Machine-learning estimates, not calculations

Task: estimate the ML-estimated r2SCAN+rVV10 result for P21/c LaTaO4(100) on Fm-3m K2Te(110).
Answer: work of separation 0.79 J/m²